Learned estimates of DFT results for real and hypothetical materials (not simulated directly).

ML-r2SCAN+rVV10 run on glassy indium-silicon-tellurium (11 at.% In, 16 at.% Si and 73 at.% Te) (remark: a learned potential made the glass) finished: formation energy = -0.05 eV per atom
ML-r2SCAN+rVV10 run on glassy Sn-Ga-Mg-O (cation ratio Sn:Ga:Mg = 70:21:9) (remark: a learned potential made the glass) finished: formation energy = -1.87 eV per atom
ML-r2SCAN+rVV10 run on amorphous B52Si42Ta6 oxide (remark: a learned potential made the glass) finished: formation energy = -2.77 eV per atom
ML-r2SCAN+rVV10 run on glassy Al-Y-Hf-O (cation ratio Al:Y:Hf = 61:22:17) (remark: a learned potential made the glass) finished: formation energy = -3.47 eV per atom
ML-r2SCAN run on glassy aluminum-iridium-boron (26 at.% Al, 18 at.% Ir and 56 at.% B) (remark: a learned potential made the glass) finished: formation energy = -0.20 eV per atom
ML-r2SCAN run on melt-quenched amorphous nickel-cobalt-phosphorus (74 at.% Ni, 14 at.% Co and 12 at.% P) (remark: a learned potential made the glass) finished: formation energy = -0.07 eV per atom
ML-r2SCAN+rVV10 run on amorphous Sn70Ga22Al8 oxide (remark: a learned potential made the glass) finished: formation energy = -1.88 eV per atom
ML-r2SCAN run on melt-quenched amorphous zirconium-niobium-sodium (45 at.% Zr, 31 at.% Nb and 24 at.% Na) (remark: a learned potential made the glass) finished: formation energy = 0.30 eV per atom
ML-r2SCAN+rVV10 run on glassy Ba-Nb-O (cation ratio Ba:Nb = 51:49) (remark: a learned potential made the glass) finished: formation energy = -3.11 eV per atom
ML-r2SCAN+rVV10 run on amorphous Si94Ta6 oxynitride with 5% N (remark: a learned potential made the glass) finished: formation energy = -2.85 eV per atom
ML-r2SCAN+rVV10 run on amorphous Ge4Te50In46 (remark: a learned potential made the glass) finished: formation energy = -0.28 eV per atom
ML-r2SCAN+rVV10 run on glassy La-Hf-Al-Zr-O (cation ratio La:Hf:Al:Zr = 46:31:19:4) (remark: a learned potential made the glass) finished: formation energy = -3.67 eV per atom
ML-r2SCAN run on amorphous Si35Fe52Hf13 (remark: a learned potential made the glass) finished: formation energy = -0.22 eV per atom
ML-r2SCAN+rVV10 run on glassy Hf-Nb-La-O (cation ratio Hf:Nb:La = 61:26:13) (remark: a learned potential made the glass) finished: formation energy = -3.51 eV per atom
ML-r2SCAN+rVV10 run on amorphous As53Te30S17 (remark: a learned potential made the glass) finished: formation energy = 0.08 eV per atom
ML-r2SCAN+rVV10 run on amorphous In77Si11Sn7Zn5 oxide (remark: a learned potential made the glass) finished: formation energy = -1.92 eV per atom
ML-r2SCAN+rVV10 run on glassy In-Sn-Si-O (cation ratio In:Sn:Si = 69:16:15) (remark: a learned potential made the glass) finished: formation energy = -1.97 eV per atom
ML-r2SCAN+rVV10 run on glassy Si22.3Pb8.1B8.1O55.4N6.2 (remark: a learned potential made the glass) finished: formation energy = -2.46 eV per atom
ML-r2SCAN+rVV10 run on glassy Sn-In-Al-Mg-O (cation ratio Sn:In:Al:Mg = 33:23:24:20) (remark: a learned potential made the glass) finished: formation energy = -2.29 eV per atom
ML-r2SCAN+rVV10 run on glassy Ta-Ge-Zn-Mg-O (cation ratio Ta:Ge:Zn:Mg = 61:25:7:7) (remark: a learned potential made the glass) finished: formation energy = -2.66 eV per atom
ML-r2SCAN+rVV10 run on glassy Zr19.5Al18.8O50.6N11.1 (remark: a learned potential made the glass) finished: formation energy = -3.07 eV per atom
ML-r2SCAN+rVV10 run on amorphous Mo56S30La14 oxide (remark: a learned potential made the glass) finished: formation energy = -2.34 eV per atom
ML-r2SCAN+rVV10 run on amorphous Sn71Si22Sr7 oxide (remark: a learned potential made the glass) finished: formation energy = -2.07 eV per atom
ML-r2SCAN+rVV10 run on glassy Hf26.1Ba12.9O53.1N7.9 (remark: a learned potential made the glass) finished: formation energy = -3.32 eV per atom